Calculated results with some random noise added

1. rhombohedral LiTaO3, interstitial Sn atoms carrying total charge +2: approximate r2SCAN rate-limiting migration barrier (in all three dimensions) 3.41 eV
2. C, interstitial Li atom carrying total charge +1, diamond-cubic: approximate r2SCAN migration energy (in all three dimensions) 1.64 eV
3. ZrSiO4 in I41/amd, 0 state of mobile interstitial Ge, zircon-type: approximate HSE06 rate-limiting migration barrier (along [0 0 1]) 0.09 eV
4. GaN in P63mc, Co migration by the interstitial mechanism, wurtzite, charge +2, unpaired electrons: 3: approximate HSE06 diffusion barrier (within the (0 0 1) plane) 1.43 eV
5. germanium, C interstitial with charge 0, unpaired electrons: 2: approximate HSE06 migration barrier (in all three dimensions) 0.67 eV
6. BAs in F-43m, Al_int^+3, zinc-blende: approximate r2SCAN activation energy for migration (in all three dimensions) 2.42 eV
7. HfSiO4 in I41/amd, Pt migration by the interstitial mechanism, zircon-type, charge +2: approximate r2SCAN long-range migration barrier (along [0 0 1]) 1.23 eV
8. BeO, vacancy-mediated C_O (V_O partner) in the -2 charge state, wurtzite: approximate r2SCAN (remark: At the highest saddle the closed shell isn't the lowest electronic state) migration enthalpy (within the (0 0 1) plane) 5.39 eV
9. In2O3 in Ia-3, Pt atom at an interstitial site in the +2 charge state, bixbyite: approximate r2SCAN (remark: r2SCAN's barrier changed by +0.32 eV from the smaller supercell to the larger, so it may not be converged in the cell's size) migration enthalpy (in all three dimensions) 1.36 eV
10. MoS2, Be on interstitial sites, q = +2, bulk 2H: approximate HSE06 energy barrier for diffusion (excluding formation) (within the (0 0 1) plane) 0.3 eV
11. ZrO2, mobile interstitial Al in charge state +3, monoclinic: approximate HSE06 energy barrier for diffusion (excluding formation) (within the (1 0 0) plane) 2.32 eV
12. zinc-blende InP, +2 state of the interstitial C atom: approximate r2SCAN migration barrier (in all three dimensions) 0.85 eV
13. Si3N4 in P63/m, Pt_int(0), β-phase: approximate r2SCAN migration barrier (along [0 0 1]) 0.65 eV
14. wurtzite AlN, -2 state of Zr_Al with a neighbouring V_Al: approximate r2SCAN long-range migration barrier (in all three dimensions) 2.71 eV
15. GaAs, interstitial B, q = +1, zinc-blende: approximate r2SCAN migration enthalpy (in all three dimensions) 0.67 eV